Neural-network predictions for possibly hypothetical materials (not first-principles results).

- Rb2CdO2 (space group Pbcn), (010) surface, from the bulk band edges: ML-HSE ionization energy 3.47 eV